Estimates for ideal, clean interfaces

ML-r2SCAN+rVV10 run on cubic FeRh (110) grown on hexagonal Sc₅Ge₃ (101̄0) finished: work of separation = 3.2 J/m²
ML-r2SCAN+rVV10 run on orthorhombic Ti₉Se₂ (010) grown on cubic TmMg (110) finished: work of separation = 2.26 J/m²